Predictions of a model fitted to DFT (not simulated directly)

Compound & Theory & n-type SBH [eV] \\
\hline
Ag(001) on LiTaO$_3$(11$\bar{2}$0) (lithium niobate type) & ML-r²SCAN+rVV10 with HSE06 band edges & 1.14 \\